ML estimates for materials that may not exist (not calculations).

MgVSe2 (R-3m), (11-23) surface
functional: ML-r2SCAN+rVV10
ionization potential (IP): 4.15 eV

LaAl3N4 (P4/mmm), Mg on La's site
functional: an ML model of the study of a defect (r2SCAN, against HSE06's band edges)
remark: further charges may be stable
defect formation energy at mid-gap under the most favorable growth conditions: 1.21 eV

CeS2 (I4/mcm)
functional: ML-HSE06
ε_∞: 11.7

BaFe2Ag3 (P4/mmm), (210)-oriented surface
functional: ML-r2SCAN
work function: 3.15 eV

K2TbDySn2S8 (P21)
functional: ML-r2SCAN and r2SCAN+rVV10
ε_∞: 4.75

Ir5Al8 (C2/m)
functional: ML-LDA
shear modulus: 87 GPa

LiV2F12 (P-1)
functional: ML-r2SCAN+U+rVV10 and HSE06
ε_∞: 2.74

Sc2TiNbGe2 (Immm)
functional: ML-r2SCAN
formation enthalpy: -0.72 eV atom⁻¹

Tl5ScS4 (Immm)
functional: ML-r2SCAN
hole eff. mass: 0.40 m_0

sillenite-type Bi12SiO20, Cl substituting for O
functional: ML-DD-RSH-CAM
remark: further charges may be stable
E(0/+) - E_VBM: 4.07 eV

NaSbO3/BaTiO3 heterojunction, strained to LaGaO3 (001)
functional: an ML model of a dielectric-dependent hybrid + SOC
remark: this method failed a lab check
VBO (NaSbO3 relative to BaTiO3): -1.17 eV

Mg3TiMn3Te4S3 (Pmn21)
functional: ML-r2SCAN
formation enthalpy: -1.08 eV atom⁻¹

InxGa1−xP (x = 0.8125)/AlAs1−xSbx (x = 0.3125) heterojunction, strained to GaAs (001)
functional: ML-HSE06 + SOC
remark: this method failed a lab check
VBO (In0.8125Ga0.1875P relative to AlAs0.6875Sb0.3125): -0.44 eV

RuO(NO3)2 (C2/m)
functional: ML-r2SCAN
low-frequency dielectric constant: 7.8

Os3Ti/Al2O3
functional: ML-r2SCAN
remark: a learned potential made the glass
work of separation W_sep without relaxation: 2.54 J/m2

YPdNb2 (I4/mmm), (112)-oriented surface
functional: ML-r2SCAN
work function: 3.69 eV

Rb2ZnH4 (Pnma), Cu on Zn's site
functional: ML-DD-RSH-CAM
remark: further charges may be stable
E(-/0) - E_VBM: 4.11 eV

Y16Ge3Te3S10 (I41/amd)
functional: ML-r2SCAN+rVV10
shear modulus: 51 GPa

Ta9Co4NiN4 (C2/m)
functional: ML-r2SCAN, quasi-harmonic to first order
r²SCAN orientation-averaged coefficient of linear thermal expansion at 300 K: 6.3 ppm/°C

cubic AgCl(100) on top of cubic ScAs(100), coincidence cell 2
functional: ML-r2SCAN+rVV10
remark: this method failed a lab check
W_sep: 1.10 J/m2

Ti3PbN (Cmcm)
functional: ML-r2SCAN
resistivity ρ at 300 K: 49 micro-ohm cm

amorphous 76.9SiO2·18.3Al2O3·4.7MgO
functional: ML-r2SCAN
remark: a learned potential made the glass
predicted E_g including tail states: 4.71 eV

ScGaAl2O6 (R3)
functional: ML-r2SCAN
bulk modulus K: 226 GPa

ordered MnGe0.5Si0.5 (P21)
functional: ML-PBEsol
shear modulus: 129 GPa